These calculated values have been blurred a little, so none is exact

Within approximate HSE06, F on O's site next to N on O's site in rhombohedral LaAlO3 (space group R-3c) is found to have a ε(+1/0) − E_V of 1.97 eV.